These calculated values have been blurred a little, so none is exact.

For O migration by the interstitial mechanism in WSe2 (P63/mmc, bulk 2H, charge 0), approximate r2SCAN meta-GGA gives the upper bound for the barrier height of long-range 3-D migration as about 2.57 eV.
We report the approximate r2SCAN meta-GGA upper bound for the barrier height of long-range 3-D migration for Fe migration by the interstitial mechanism in ZrO2 (P21/c, monoclinic, charge +3, unpaired electrons: 3) (remark: If the spin changes on the way, to 5 unpaired electrons, the barrier in r2SCAN could be as low as 2.87 eV; If the spin changes on the way, to 5 unpaired electrons, the barrier in HSE06 could be as low as 2.59 eV) as about 3.45 eV.
As for Gaᵢ diffusion in diamond-cubic carbon (Fd-3m, q=+1), the upper bound for the barrier height of long-range 3-D migration with approximate r2SCAN meta-GGA comes out at 3.23 eV.
The approximate r2SCAN meta-GGA functional places the upper bound for the barrier height of long-range 3-D migration for diffusion of Si-site Ge via Si vacancies in C54 titanium disilicide (Fddd) at about 0.91 eV.
The predicted upper bound for the barrier height of long-range 3-D migration for Hᵢ diffusion in bulk 2H-molybdenum disulphide (P6₃/mmc, q=-1), using approximate r2SCAN meta-GGA, is 0.91 eV.
Method: approximate r2SCAN meta-GGA; property: upper bound for the barrier height of long-range 3-D migration; structure: S migration by the vacancy mechanism in ZrO2 (P21/c, monoclinic, on O's site, paired with a vacancy of O, charge 0) (remark: In HSE06, in the smaller cell, the end of a hop relaxed to below the form that HSE06's barrier counts from, so that barrier may be too low by about 0.1 eV); value: 3.1 eV.
We report the approximate r2SCAN meta-GGA upper bound for the barrier height of long-range 3-D migration for Brᵢ diffusion in ordered zinc blende In₀.₅Ga₀.₅As (P-4m2, q=+1) as 0.86 eV.
This section concerns Be migration by the interstitial mechanism in ZrO2 (P21/c, monoclinic, charge +2), whose upper bound for the barrier height of long-range 3-D migration in approximate r2SCAN meta-GGA is 2.80 eV.
When diffusion of O-site C via O vacancies in wurtzite beryllium oxide (P6₃mc, q=-2) (remark: At the highest saddle the closed shell isn't the lowest electronic state) is treated with approximate r2SCAN meta-GGA, the upper bound for the barrier height of long-range 3-D migration is 6.0 eV.
The upper-bound migration barrier for 2D percolation within the (0 0 1) plane that approximate r2SCAN meta-GGA assigns to Bᵢ diffusion in orthorhombic nickel monosilicide (Pnma) is 1.2 eV.
The entry for Gaᵢ diffusion in bulk 2H-tungsten diselenide (P6₃/mmc, q=+1) (remark: r2SCAN's barrier changed by -0.13 eV from the smaller supercell to the larger, so it may not be converged in the cell's size) records the approximate r2SCAN meta-GGA upper bound for the barrier height of long-range 3-D migration as 3.77 eV.
Property: upper bound for the barrier height of long-range 3-D migration; system: Mnᵢ diffusion in θ-aluminum oxide (C2/m, q=+2, unpaired electrons: 5); approximate r2SCAN meta-GGA value: about 2.0 eV.
For Cl migration by the vacancy mechanism in La2O3 (P-3m1, hexagonal, on O's site, paired with a vacancy of O, charge +3) (remark: The guest and the vacancy have formal charges of one sign, so they may repel, and be kept together only by the definition; In r2SCAN a form with the empty site further from the guest, or the host further rearranged, lies up to 0.2 eV below the lowest compact form), we find the approximate r2SCAN meta-GGA upper bound for the barrier height of long-range 3-D migration to be 3.13 eV.
